Estimates for ideal, clean interfaces

* Fm-3m Al(100) on I41/amd SrCu2O2(101): ML-r²SCAN+rVV10 (remark: this method failed a lab check: work of separation) work of separation 1.4 J/m^2
* I4/mmm In(110) with a P-6m2 MoP(10-11) overlayer: ML-r²SCAN+rVV10 work of separation 2.4 J/m^2
* I4/mmm Rb2CaH4(001) with a Fm-3m Co(111) overlayer: ML-r²SCAN+rVV10 (remark: this method failed a lab check: work of separation) work of separation 0.8 J/m^2
* Fd-3m C(100) with a Cmcm Gd3NbO7(010) overlayer: ML-r²SCAN+rVV10 work of separation 2.6 J/m^2
* Im-3m Nb(100) with a P21/m Nb2Se3(10-1) overlayer: ML-r²SCAN+rVV10 work of separation 2.6 J/m^2
* R-3m KTbS2(10-14) with a R-3 Ba2BiSbO6(11-20) overlayer: ML-r²SCAN+rVV10 work of separation 0.7 J/m^2
* P6/mmm TaB2(10-11) with a Pnma FeB(110) overlayer: ML-r²SCAN+rVV10 work of separation 3.6 J/m^2
* Pnma YScO3(001) with a P63/mmc Ti2GaN(0001) overlayer: ML-r²SCAN+rVV10 (remark: this method failed a lab check: work of separation) work of separation 2.7 J/m^2
* R-3m Sr2NBr(0001) with a P-3m1 CaI2(0001) overlayer: ML-r²SCAN+rVV10 work of separation 0.2 J/m^2
* Fm-3m CdO(100) on R-3m KLaTe2(10-14): ML-r²SCAN+rVV10 work of separation 0.8 J/m^2
* P42/ncm AuI(001) with a Fd-3m PrMg2(100) overlayer: ML-r²SCAN+rVV10 (remark: this method failed a lab check: work of separation) work of separation 1.8 J/m^2
* Fm-3m SrF2(110) with an I-42d CuGaSe2(110) overlayer: ML-r²SCAN+rVV10 work of separation 0.7 J/m^2
* F-43m ZnTe(110) with a R-3m RbErS2(10-14) overlayer: ML-r²SCAN+rVV10 work of separation 0.4 J/m^2
* P42/nmc ZrO2(001) with a P-43m Cu3NbS4(100) overlayer: ML-r²SCAN+rVV10 work of separation 0.6 J/m^2
* La(111)/MgSiN2(100): ML-r²SCAN+rVV10 (remark: this method failed its lab check) work of separation 2.3 J/m^2
* Fm-3m Rh(100) on P21/c ZnAs2(100): ML-r²SCAN+rVV10 (remark: this method failed a lab check: work of separation) work of separation 2.3 J/m^2
* I4/mmm Bi2O2Se(112) with a P63/mmc PtSn(10-10) overlayer: ML-r²SCAN+rVV10 (remark: this method failed a lab check: work of separation) work of separation 1.1 J/m^2
* Im-3m W(110) on Pm-3m VTc(100): ML-r²SCAN+rVV10 work of separation 5.7 J/m^2
* Fm-3m Rb2Se(111) with a Fm-3m Au(110) overlayer: ML-r²SCAN+rVV10 (remark: this method failed a lab check: work of separation) work of separation 0.7 J/m^2
* Pnma Sr2Sn(001) on P4/nmm PbClF(001): ML-r²SCAN+rVV10 work of separation 0.7 J/m^2
* P21/m TaSe3(001) on Fd-3m Y2Ti2O7(110): ML-r²SCAN+rVV10 (remark: this method failed a lab check: work of separation) work of separation 0.4 J/m^2
* Fd-3m LiGa(110) with a Fd-3m HfW2(110) overlayer: ML-r²SCAN+rVV10 work of separation 3.2 J/m^2
* P63/mmc RhTe(10-10) with a P4/mmm BaNb4O6(100) overlayer: ML-r²SCAN+rVV10 work of separation 1.4 J/m^2
* Pnma Sr3SiO(100) with a Fm-3m Co2FeAl(110) overlayer: ML-r²SCAN+rVV10 (remark: this method failed a lab check: work of separation) work of separation 1.4 J/m^2
* P4/mmm NbIr(100) with a Fddd TiSi2(001) overlayer: ML-r²SCAN+rVV10 work of separation 4.8 J/m^2
* P6/mmm HfB2(10-11) with a P6/mmm YSi2(10-11) overlayer: ML-r²SCAN+rVV10 work of separation 2.4 J/m^2
* K(110) on CeO2(110) (fluorite structure): ML-r²SCAN+rVV10 (remark: this method failed a lab check: a work of adhesion's change between two substrates) work of separation 0.9 J/m^2
* Fm-3m Cu(111) with a P-62m TaN(10-10) overlayer: ML-r²SCAN+rVV10 work of separation 3.3 J/m^2
* P-31m BaSb2O6(11-20) with a P4/mmm CuAu(101) overlayer: ML-r²SCAN+rVV10 (remark: this method failed a lab check: work of separation) work of separation 1.1 J/m^2
* P42/mnm SnO2(110) with a Cmcm Nb2B3(010) overlayer: ML-r²SCAN+rVV10 (remark: this method failed a lab check: work of separation) work of separation 3.2 J/m^2
* Cmcm FeAl6(111) on Fm-3m Al(111): ML-r²SCAN+rVV10 work of separation 1.8 J/m^2
* Cmcm TaB(010) on F-43m BN(110): ML-r²SCAN+rVV10 (remark: this method failed a lab check: work of separation) work of separation 2.9 J/m^2